Machine-learning estimates, not calculations

Crystal, Theory, Work of separation [J/m²]
I4/mmm TaNi2(001) on Fm-3m Th(110), ML-predicted r2SCAN+rVV10, 3.5
P42/mnm TaO2(100) on I4/mmm In(101), ML-predicted r2SCAN+rVV10, 0.4